Within ML-HSE06 + SOC, the In<sub>0.375</sub>Ga<sub>0.625</sub>Sb/In<sub>0.3125</sub>Al<sub>0.6875</sub>As<sub>0.25</sub>Sb<sub>0.75</sub> interface, coherently strained to (001)-oriented InAs (remark: this method failed a lab check) is found to have a hole barrier from the first layer into the second layer of 0.51 eV.

Within ML-HSE06 + SOC, the Al<sub>0.125</sub>Ga<sub>0.875</sub>P/Al<sub>0.1875</sub>Ga<sub>0.8125</sub>As interface, coherently strained to (001)-oriented GaAs (remark: this method failed a lab check) is found to have a hole barrier from the first layer into the second layer of -0.25 eV.

the GaAs<sub>0.6875</sub>Sb<sub>0.3125</sub>/Zn<sub>0.125</sub>Cd<sub>0.5625</sub>Mg<sub>0.3125</sub>S<sub>0.5</sub>Se<sub>0.5</sub> interface, coherently strained to (001)-oriented InP<sub>0.75</sub>Sb<sub>0.25</sub> was studied in ML-HSE06 + SOC (remark: this method failed a lab check), where its hole barrier from the first layer into the second layer equals 1.64 eV.

Within ML-HSE06 + SOC, the Hg<sub>0.0625</sub>Zn<sub>0.9375</sub>S<sub>0.6875</sub>Te<sub>0.3125</sub>/In<sub>0.4375</sub>Al<sub>0.4375</sub>Ga<sub>0.125</sub>As interface, coherently strained to (001)-oriented GaAs (remark: this method failed a lab check) is found to have a hole barrier from the first layer into the second layer of -0.43 eV.

the AlAs<sub>0.625</sub>Sb<sub>0.375</sub>/Al<sub>0.5</sub>Ga<sub>0.5</sub>As<sub>0.8125</sub>Sb<sub>0.1875</sub> interface, coherently strained to (001)-oriented Ge was studied in ML-HSE06 + SOC (remark: this method failed a lab check), where its hole barrier from the first layer into the second layer equals 0.07 eV.

the Al<sub>0.1875</sub>Ga<sub>0.8125</sub>N/In<sub>0.1875</sub>Al<sub>0.5625</sub>Ga<sub>0.25</sub>P interface, coherently strained to (0001)-oriented GaN was studied in ML-HSE06 + SOC (remark: this method failed a lab check), where its hole barrier from the first layer into the second layer equals -0.46 eV.

Within ML-HSE06 + SOC, the CdS<sub>0.625</sub>Te<sub>0.375</sub>/Zn<sub>0.5625</sub>Mg<sub>0.4375</sub>Te interface, coherently strained to (001)-oriented ZnTe (remark: this method failed a lab check) is found to have a hole barrier from the first layer into the second layer of -0.24 eV.

the In<sub>0.8125</sub>Al<sub>0.1875</sub>As<sub>0.25</sub>P<sub>0.75</sub>/In<sub>0.6875</sub>Al<sub>0.3125</sub>As interface, coherently strained to (001)-oriented GaSb was studied in ML-HSE06 + SOC (remark: this method failed a lab check), where its hole barrier from the first layer into the second layer equals -0.13 eV.

the ZnTe/Cd<sub>0.6875</sub>Mg<sub>0.3125</sub>Se<sub>0.875</sub>Te<sub>0.125</sub> interface, coherently strained to (110)-oriented InAs<sub>0.0625</sub>P<sub>0.9375</sub> was studied in ML-HSE06 + SOC (remark: this method failed a lab check), where its hole barrier from the first layer into the second layer equals 0.88 eV.

Within ML-HSE06 + SOC, the GaAs<sub>0.6875</sub>Sb<sub>0.3125</sub>/InP interface, coherently strained to (001)-oriented GaAs (remark: this method failed a lab check) is found to have a hole barrier from the first layer into the second layer of 0.76 eV.

Within ML-HSE06 + SOC, GaSb/Cd0.125Mg0.875S on GaAs(110) (remark: this method failed a lab check) is found to have a hole barrier from the first layer into the second layer of 2.54 eV.

Al0.8125Ga0.1875N/In0.1875Al0.625Ga0.1875N on GaN(0001) was studied in ML-HSE06 + SOC (remark: this method failed a lab check), where its hole barrier from the first layer into the second layer equals -0.24 eV.